Within ML-DFT-r2SCAN, the (011) surface of FeNiMgGa2 in Pmma is found to have a surface energy γ of 1.37 J m⁻².